formula & method & remark & tensile modulus [GPa] \\
\hline
amorphous N54Cu39B7 & ML-DFT-r2SCAN & a learned potential made the glass; the modulus is about 15% above a fully relaxed glass's & 62 \\